Surrogate-model predictions

estimated hybrid DFT (HSE06) run on rhombohedral LaAlO3, O-site C paired with La-site Mg (C_O–Mg_La) finished: binding energy of the complex for neutral defects (> 0 is attractive) = 3.1 eV
surrogate hybrid DFT (HSE06) run on HfZrO4 (Pc), Cu on Hf's site next to a vacancy of Hf, an ordered alloy (remark: shallow levels aren't counted) finished: ε(-5/-6) − E_v = 2.49 eV
ML-predicted hybrid DFT (HSE06) run on alpha-Al2O3, Al-site Cd paired with a vacant O site (Cd_Al–Va_O) finished: binding energy of the complex for (Cd_Al–Va_O)^0 from Cd_Al^-1 + Va_O^+1 (> 0 is attractive) = 1.54 eV
ML-hybrid DFT (HSE06) run on zincite (ZnO), Zn-site Cd paired with interstitial H (Cd_Zn–H_i) finished: binding energy of the complex for (Cd_Zn–H_i)^+1 from Cd_Zn^0 + H_i^+1 (> 0 is attractive) = 0.23 eV